crystal, space group, case, theory, remark, result
AlC2Sc3, No. 8, -, ML-r2SCAN, -, G-modulus 64 GPa
Be3HfS7Zn2, No. 15, -, ML-HSE06+D3, -, static k value 11.1
PrOBr, P4/nmm, "Sc on Pr's site, in the growth that favours it most", ML-r2SCAN+rVV10 with HSE06 band edges, further charges may be stable, formation energy for E_F in the middle of the band gap 0.65 eV
TiSi-ended Ti5Si3 (0001)/Cu (001) interface, -, -, ML-r2SCAN+rVV10, this method failed a lab check, interfacial work of separation 3.25 J m-2
monolayer PtS2/PdBi2 interface, -, -, ML-r2SCAN+rVV10 with HSE06 band edges, this method failed a lab check, n-SBH 0.61 eV
C21In7N11Si22Ti2, No. 6, temp. 300 K, ML-r2SCAN, -, isotope-pure lattice thermal conductivity (LTC) 64 W/m-K
BaBr2Ca2O9Zn, No. 43, -, ML-r2SCAN, -, G-modulus 30.7 GPa
Pb4CdS5, I4/m, -, ML-r2SCAN, -, electronic contribution to the dielectric constant 12.1
"CsS (101) (Immm) with a GaAs (110) (F-43m) overlayer, lattice match 3", -, -, ML-r2SCAN+rVV10 with HSE06 band edges, -, valence-band edge of GaAs above that of CsS 0.39 eV
Ag6Cd4S3Se4, No. 215, "antisite sulfur on the selenium sublattice (S(Se)), at the allowed chemical potentials that minimize its formation energy", ML-r2SCAN+rVV10 with HSE06 band edges, further charges may be stable, formation energy for E_F in the middle of the band gap 0.00 eV
In0.75Al0.1875Ga0.0625As/HgCdSe (Hg content 68.75%) heterojunction (substrate: GaSb(001)), -, -, ML-HSE06 + SOC, this method failed a lab check, valence-band edge of In0.75Al0.1875Ga0.0625As above that of Hg0.6875Cd0.3125Se 0.23 eV
Ca2N3Ta2, No. 59, -, ML-r2SCAN, -, resistivity ρ at 300 K 42.1 μΩ-cm
Nowotny–Juza LiPZn, -, -, ML-r2SCAN, -, average electron effective mass 0.34 m₀
LiI (100) (Fm-3m) with a LaP (100) (Fm-3m) overlayer, -, -, ML-r2SCAN+rVV10 with HSE06 band edges, -, valence-band edge of LaP above that of LiI 1.90 eV
Ag2AuGa, Fm-3m, -, ML-r2SCAN, -, predicted band gap 0.00 eV
F6PuZr, No. 225, -, ML-HSE06, -, predicted band gap 0.13 eV